# Estimates from a network trained on simulations for known or invented materials

1. CTi8N4 (space group P-1): ML-r2SCAN meta-GGA Poisson ratio 0.265
2. BaAu2P4(001) with a ZnO(11-20) overlayer: ML-r2SCAN+rVV10 with HSE06 band edges conduction offset (film less substrate) -0.37 eV
3. triclinic bismuth scandium indium oxide (Bi8ScIn7O24) (space group P1): ML-r2SCAN meta-GGA transverse sound speed 2.30 km/s
4. monoclinic silver rhodium antimonide (Ag2Rh2Sb3) (space group C2/m): ML-r2SCAN meta-GGA elastic constant (C33) 149 GPa
5. tetragonal copper gallium aluminum telluride (Cu2GaAlTe4) (space group I-42m), tin substituting for gallium: ML-DD-RSH-CAM (remark: further charges may be stable) transition level below conduction band (+1/0) 0.54 eV
6. NaTl3Br2Cl2 (space group Cmc21): ML-r2SCAN with spin–orbit coupling valence spin splitting 1.84 meV
7. Na2FeNbO6 (space group P21/c): ML-r2SCAN+U Curie Weiss temperature -88 K
8. orthorhombic thallium gallium fluoride (TlGa2F3) (space group Pnma): ML-HSE06 hybrid DFT predicted least direct gap 2.40 eV
9. tetragonal sodium iron bromide (Na2FeBr4) (space group I-42m): ML-r2SCAN+U+rVV10 shifted to the HSE06 gap refractive index at 589 nm (along c) 1.74
10. tetragonal BiSbS2I2 (space group P4_12_12): ML-r2SCAN shifted to the HSE06 gap with spin–orbit coupling refractive index at long wavelengths 3.20
11. hexagonal Ac3AlIn4FePt9 (space group P-6m2): ML-r2SCAN meta-GGA highest plasma frequency 3.79 eV
12. tetragonal V-Mo-Ru compound V6MoRu (space group P4/mmm): ML-r2SCAN meta-GGA elastic constant (C13) 161 GPa
13. CaMoF6 (space group P-1): ML-r2SCAN+U gap slope with pressure -10 meV/GPa
14. orthorhombic indium copper germanide (In2Cu3Ge5) (space group Ibam): ML-r2SCAN meta-GGA largest atomic moment 0.215 μB
15. cubic Y-V-Cu-Ni compound YVCu6Ni (space group F-43m): ML-r2SCAN meta-GGA absorption of a small sphere in water (400 to 700 nm) 15.7 μm²/μm³
16. monoclinic zirconium cadmium boride (Zr5CdB8) (space group C2/m): ML-r2SCAN meta-GGA net magnetic moment 0.000 μB/atom